At the ML-DFT (r2SCAN) level, a-Si₀.₆₁Mg₀.₂₉Ti₀.₁O₁.₀₈N₀.₄₂ (remark: a learned potential made the glass) shows an estimated bandgap energy with band tails included of 2.28 eV. At the ML-DFT (r2SCAN) level, Cu₁₇Ag₂₃ in P1 shows a free-carrier plasma frequency of 7.17 eV. According to an ML model of a dielectric-dependent hybrid + spin-orbit coupling, the AgNb₀.₇₅Ta₀.₂₅O₃–SrZrO₃ heterointerface (substrate: BaTiO₃(001)) (remark: this method failed a lab check) has a conduction-band offset (SrZrO₃ minus AgTa₀.₂₅Nb₀.₇₅O₃) of 2.30 eV. According to ML-r2SCAN with HSE06 band edges, a Ni₃Si contact to O-terminated diamond(111) (remark: this method failed a lab check) has a ΦBn of 3.78 eV. At the ML-DFT (r2SCAN) level, Fe₁₀Cu₁₂Pt₈Rh₅ in Pca2₁ shows a modulus of elasticity in shear of 70 GPa. At the ML-DFT (r2SCAN) level, a MgHg₃As₁₆(010) slab in P2₁ shows an ionization energy of 5.00 eV. According to ML-DFT (r2SCAN), a neutral missing Al atom in K₂Sr₂Sc₅Al₉Pt₆ in P2₁ (aluminum chemical potential at its upper limit) has a formation energy E_f of 1.81 eV. At the ML-DFT (r2SCAN) level, a neutral missing Pt atom in Pt₃Ag₅ in I4/m (platinum chemical potential at its upper limit) shows a formation energy E_f of 0.76 eV. According to ML-r2SCAN with HSE06 band edges, a Te atom occupying a vanadium lattice site in Mg₂V₄Se₃S₉ in P1 (remark: further charges may be stable) has an E(1-/0) - E_VBM of 0.92 eV. At the ML-r2SCAN+U+rVV10 level, RbAg₃Sn₂Cl₉ in P3̄m1 shows an estimated bandgap energy of 0.00 eV. At the ML-PBEsol + spin-orbit coupling level, La4Sb3 in I-43d shows a ρ(300 K) of 167 uOhm cm. According to ML-DFT (r2SCAN), a PdScO₂(101̄7) slab in R3̄m has a γ_surf of 1.15 J m-2. According to ML-r2SCAN+rVV10, CoAl(110) deposited on Sn-terminated SrSnO₃(010) (orthorhombic perovskite structure) (remark: this method failed a lab check) has a work of separation of 2.15 J m-2. According to ML-r2SCAN+rVV10, a-Si₆₀Se₄₀ (at.%) (remark: a learned potential made the glass) has an E of 42.8 GPa. According to ML-DFT (r2SCAN), Ga₂Ti₄N₃ in P3̄m1 has an estimated bandgap energy of 0.00 eV. At the ML model of a dielectric-dependent hybrid + spin-orbit coupling level, β-Al0.5Ga1.5O3/β-Al0.5In0.25Ga1.25O3 on β-Al1.5In0.5O3(001) (remark: this method failed a lab check) shows a valence-band offset (β-Al₀.₅Ga₁.₅O₃ minus β-Al₀.₅In₀.₂₅Ga₁.₂₅O₃) of -0.03 eV. At the ML-DFT (r2SCAN) level, Zr₁₅HfO₃₂ in P1 shows a bulk modulus B of 204 GPa. According to ML-DFT (r2SCAN), a-(SnO₂)₀.₄₀₅(Ga₂O₃)₀.₁₉₆(ZnO)₀.₂₈₈(In₂O₃)₀.₁₁₁ (remark: a learned potential made the glass) has an ε(0) of 14.0. At the ML-DFT (r2SCAN) level, Al4SnS7 in Pc shows an electron band mass of 0.88 m₀. According to ML-HSE06 + spin-orbit coupling, the In₀.₁₈₇₅Al₀.₁₂₅Ga₀.₆₈₇₅As₀.₆₂₅P₀.₃₇₅–Ga₀.₅In₀.₅As heterointerface (substrate: GaAs(001)) (remark: this method failed a lab check) has a conduction-band offset (In₀.₅Ga₀.₅As minus In₀.₁₈₇₅Al₀.₁₂₅Ga₀.₆₈₇₅As₀.₆₂₅P₀.₃₇₅) of -0.50 eV. According to an ML model of a dielectric-dependent hybrid + spin-orbit coupling, the LaIn₀.₇₅Sc₀.₂₅O₃–NaNbO₃ heterointerface (substrate: PrScO₃(001)) (remark: this method failed a lab check) has a valence-band offset (LaSc₀.₂₅In₀.₇₅O₃ minus NaNbO₃) of -0.05 eV. At the ML-HSE06 + spin-orbit coupling level, the AlAs–In₀.₅₆₂₅Al₀.₄₃₇₅As₀.₅Sb₀.₅ heterointerface (substrate: GaSb(001)) (remark: this method failed a lab check) shows a valence-band offset (AlAs minus In₀.₅₆₂₅Al₀.₄₃₇₅As₀.₅Sb₀.₅) of -0.38 eV. According to ML-RPBE, an Y₂MnIn₅(0001) slab in R3m has an oxygen adsorption energy calculated with the RPBE functional of -1.28 eV. According to ML-r2SCAN+rVV10, CaTbY₆Zn₂Te₆ in P2/m has a modulus of elasticity in shear of 32.9 GPa. At the ML-r2SCAN+rVV10 with HSE06 band edges level, KYS₂(0001) [R3̄m] deposited on CuGaSe₂(101) [I4̄2d] shows a valence-band offset (KYS₂ minus CuGaSe₂) of 1.06 eV. At the ML-DFT (r2SCAN) level, a BaY₃FeMoP₄(210) slab in Fm3̄m shows a γ_surf of 0.93 J m-2. At the ML-r2SCAN+rVV10 level, CsSnP in P6₃mc (at T = 300 K) shows an isotopically pure lattice thermal conductivity of 3.4 W/m·K. At the ML-r2SCAN with hybrid band edges level, a Nd₀.₈Ti₀.₂O₁.₆/4H-SiC gate stack (remark: a learned potential made the glass; this method failed a lab check; 4f levels left out) shows a CBO (Nd₀.₈Ti₀.₂O₁.₆ relative to 4H-SiC) of 0.08 eV. According to ML-DFT (r2SCAN), the Y–Cu antisite pair in Y₁₂Cu₄Se₇S in C2/m (charge: 0) has a close anti-site pair energy of 3.68 eV. At the ML-DFT (r2SCAN) level, carbon in nickel at 600 K shows a grain boundary segregation free energy of -0.81 eV. At the ML-r2SCAN+U level, BaZrCoRuO6 in Pc shows an electron band mass of 9.0 m₀. At the ML-r2SCAN with HSE06 band edges level, Se on N's site in Mg4ZrN4 in P-1 (in the growth that favours it most) (remark: further charges may be stable) shows a formation energy with the Fermi level at midgap of 0.69 eV.